Rough figures, taken from calculations and perturbed at random

approximate HSE06 gives a single Ge atom replacing Si paired with the H interstitial at nearest-neighbour distance in c-Si a binding energy (positive if they attract) (Ge_Si(0) + H_i(+1) → Ge_Si–H_i(+1)) of -0.09 eV.
approximate HSE06 gives a complex of Sr substituting for Hf and Al on the Hf sublattice at nearest-neighbour separation in monoclinic HfO2 (remark: the host may rearrange around Al_Hf–Sr_Hf(0); the host may rearrange around Al_Hf–Sr_Hf(-1)) a location of ε(0/-1) above the valence band edge of 0.6 eV.